Estimated by a model fitted to DFT

ML-HSE06 gives the Si-on-O substitution directly beside one In atom in place of a host Hf atom in monoclinic HfO2 a E_B (neutral) of 3.24 eV.